At the ML-r2SCAN and r2SCAN+rVV10 level, monoclinic BiHHf$_{2}$O$_{6}$ (Cc) shows an ionic dielectric constant ε$_{ion}$ of 26.6.
According to ML-r2SCAN and HSE06, tetragonal NbGdCa$_{2}$O$_{6}$ (I4/m) has an ionic dielectric constant ε$_{ion}$ of 37.4.
At the ML-r2SCAN and r2SCAN+rVV10 level, monoclinic BiAgSrSe$_{3}$ (P2$_{1}$/m) shows an ionic dielectric constant ε$_{ion}$ of 24.1.
According to ML-r²SCAN, AgCdRhF6 (P-31c) has an ionic dielectric constant ε$_{ion}$ of 3.00.
At the ML-r²SCAN level, monoclinic MgSrP$_{2}$O$_{7}$ (P2$_{1}$/c) shows an ionic dielectric constant ε$_{ion}$ of 4.52.
At the ML-r²SCAN level, LiZrO(PO4) (Cccm) shows an ionic dielectric constant ε$_{ion}$ of 8.0.
At the ML-r²SCAN level, triclinic ordered Al$_{0.5}$In$_{0.5}$PO$_{3}$ (P1) shows an ionic dielectric constant ε$_{ion}$ of 7.0.
According to ML-r²SCAN, tetragonal Bi$_{2}$Ni$_{4}$Ti$_{3}$Sb$_{2}$ (I$\bar{4}$2m) has an ionic dielectric constant ε$_{ion}$ of 5.3.